Machine-learning estimates, not calculations

Calculations on CoAl(110) on WO3(−101) (monoclinic tungsten trioxide structure) with surrogate r2SCAN+rVV10 (remark: this method failed a lab check: a work of adhesion's change between two substrates) yield an ideal work of separation of 1.13 J/m².
With surrogate r2SCAN+rVV10, we obtain for the CuAu(101)/cobalt disilicide (111) interface (remark: this method has passed no lab check, and failed one on pairs that react) an ideal work of separation of 2.84 J/m².